1. orthorhombic CdSO4 [No. 63], (001)-oriented surface, from the bulk band edges: ML-DFT (r2SCAN) VBM depth below vacuum 7.0 eV
2. Cd(0001)/rock salt-structured KCl(110): ML-r²SCAN+rVV10 with HSE06 band edges electron Schottky barrier 2.6 eV
3. amorphous Al50Si27Hf23 oxynitride with 73% N: ML-r²SCAN+rVV10 (remark: a learned potential made the glass) Young's modulus of elasticity 195 GPa
4. a-Ga0.8Si0.2O1.6/GaSb interface: ML-r²SCAN with hybrid band edges (remark: a learned potential made the glass; this method failed a lab check) conduction-band offset ΔE_c (Ga0.8Si0.2O1.6 minus GaSb) 0.6 eV
5. monoclinic LaVO4: ML-GW (G₀W₀@r²SCAN) predicted energy gap 5.9 eV
6. α-Zn2SiO4(21-31) covered by cubic Mg2Ge(110): ML-r²SCAN+rVV10 with HSE06 band edges VBO (Mg2Ge − Zn2SiO4) 4.0 eV
7. rhombohedral CaY2HfSe6 [No. 166], neutral Hf vacancy defect, Hf-rich growth conditions: ML-DFT (r2SCAN) E_f 7.8 eV
8. rhombohedral AgGaRu2 [No. 166], (10-11)-oriented surface: ML-DFT (r2SCAN) electron work function 4.5 eV
9. Bi2Te3 monolayer/TiTe2: ML-r²SCAN+rVV10 with HSE06 band edges (remark: this method failed a lab check) electron Schottky barrier -0.1 eV
10. Im-3m Nb(110) on I4/mmm Ba2ZrO4(001): ML-r²SCAN+rVV10 with HSE06 band edges (remark: this method failed a lab check) electron Schottky barrier 0.3 eV
11. P-3m1 ZrS2(0001) on Fm-3m SnTe(100): ML-r²SCAN+rVV10 with HSE06 band edges VBO (ZrS2 − SnTe) -1.7 eV
12. Bi0.5Y0.5ScO3/KNbO3 heterostructure on a (001) KNbO3 substrate: an ML model of a dielectric-dependent hybrid+SOC (remark: this method failed a lab check) CBO (KNbO3 − Y0.5Bi0.5ScO3) -2.1 eV
13. monoclinic Rb3Mn2SbO6 [No. 12]: ML-r²SCAN+U and HSE06 ε_∞ 3.4
14. IrTa on amorphous Al2O3: ML-DFT (r2SCAN) (remark: a learned potential made the glass) unrelaxed interfacial separation energy per unit area 2.9 J/m^2
15. Pt2LuBr2 in bilayer form: ML-r²SCAN+rVV10 (remark: this method failed a lab check) separation energy per unit area 0.31 J/m^2
16. Y2Au3As [Cmce], neutral Y vacancy, Y-rich: ML-DFT (r2SCAN) E_f 3.6 eV